Values estimated by a neural network for materials that may not exist (not simulated directly):

Q: What does ML-r²SCAN+rVV10 give for Cs3La2PaSe6 [C2/m]?
A: The heat of formation with spin-orbit effects included is -1.93 eV/atom.

Q: What does ML-r²SCAN+rVV10 give for Sr7Bi3O2 [Cmmm]?
A: The heat of formation with spin-orbit effects included is -1.63 eV/atom.